Output of a DFT surrogate for known or invented materials (not calculations):

an ML model of a dielectric-dependent hybrid + SOC gives the BiGaO3/KTaxNb1−xO3 (x = 0.25) interface (substrate: SrTiO3(001)) (remark: this method failed a lab check) a CBO (KTa0.25Nb0.75O3 relative to BiGaO3) of -0.90 eV.

an ML model of a dielectric-dependent hybrid + SOC gives β-Al1.5Ga0.5O3/β-AlIn0.25Ga0.75O3 on β-Ga2O3(010) (remark: this method failed a lab check) a CBO (β-AlIn0.25Ga0.75O3 relative to β-Al1.5Ga0.5O3) of -0.85 eV.

an ML model of a dielectric-dependent hybrid + SOC predicts that CaZrO3/BaSn0.25Ti0.75O3 on NdGaO3(001) (remark: this method failed a lab check) has a CBO (BaSn0.25Ti0.75O3 relative to CaZrO3) of -2.26 eV.

an ML model of a dielectric-dependent hybrid + SOC gives the β-Al0.25In0.25Ga1.5O3/β-(AlxGa1−x)2O3 (x = 0.75) interface (substrate: β-Ga2O3(010)) (remark: this method failed a lab check) a CBO (β-Al1.5Ga0.5O3 relative to β-Al0.25In0.25Ga1.5O3) of 1.47 eV.

an ML model of a dielectric-dependent hybrid + SOC predicts that β-Al1.5In0.5O3/β-Al0.5In0.5GaO3 on β-Al1.25In0.25Ga0.5O3(010) (remark: this method failed a lab check) has a CBO (β-Al0.5In0.5GaO3 relative to β-Al1.5In0.5O3) of -0.94 eV.

an ML model of a dielectric-dependent hybrid + SOC gives PbTiO3/LaScO3 on KTaO3(001) (remark: this method failed a lab check) a CBO (LaScO3 relative to PbTiO3) of 2.81 eV.

an ML model of a dielectric-dependent hybrid + SOC predicts that β-Al0.5In0.25Ga1.25O3/β-Al1.5In0.5O3 on β-Ga2O3(001) (remark: this method failed a lab check) has a CBO (β-Al1.5In0.5O3 relative to β-Al0.5In0.25Ga1.25O3) of 0.60 eV.

an ML model of a dielectric-dependent hybrid + SOC predicts that the BaxPb1−xSnO3 (x = 0.5)/KTaO3 interface (substrate: PbZr0.5Hf0.5O3(001)) (remark: this method failed a lab check) has a CBO (KTaO3 relative to Ba0.5Pb0.5SnO3) of 0.50 eV.

an ML model of a dielectric-dependent hybrid + SOC gives β-Al0.75In0.5Ga0.75O3/β-Al0.75Ga1.25O3 on β-Al0.75Ga1.25O3(−201) (remark: this method failed a lab check) a CBO (β-Al0.75Ga1.25O3 relative to β-Al0.75In0.5Ga0.75O3) of 0.50 eV.

an ML model of a dielectric-dependent hybrid + SOC predicts that SrZr0.5Sn0.5O3/LaScO3 on SrTiO3(001) (remark: this method failed a lab check) has a CBO (LaScO3 relative to SrZr0.5Sn0.5O3) of 0.02 eV.

an ML model of a dielectric-dependent hybrid + SOC predicts that β-AlGaO3/β-In0.25Ga1.75O3 on β-Al0.75In0.5Ga0.75O3(010) (remark: this method failed a lab check) has a CBO (β-In0.25Ga1.75O3 relative to β-AlGaO3) of -1.21 eV.

an ML model of a dielectric-dependent hybrid + SOC predicts that the LaScxLu1−xO3 (x = 0.5)/LaScxIn1−xO3 (x = 0.5) interface (substrate: LaScO3(001)) (remark: this method failed a lab check) has a CBO (LaSc0.5In0.5O3 relative to LaSc0.5Lu0.5O3) of -0.08 eV.